Surrogate-model predictions

P63/mmc Nb2AlC(0001) on F-43m InP(111)B / estimated r2SCAN+rVV10 (remark: this method failed a lab check: work of separation) / ideal work of separation 3.7 J m⁻²
I4/mmm TaNi2(001) on P63/mcm Ti5Si3(0001) / estimated r2SCAN+rVV10 / ideal work of separation 4.1 J m⁻²
Fm-3m PbS(100) on Fm-3m AgCl(100) / estimated r2SCAN+rVV10 / ideal work of separation 0.6 J m⁻²
ruthenium dioxide (101) [P4$_2$/mnm]/AlInN$_2$(110) [Pmc2$_1$] [wurtzite (10-10)] interface / estimated r2SCAN+rVV10 (remark: this method failed a lab check: work of separation) / ideal work of separation 1.5 J m⁻²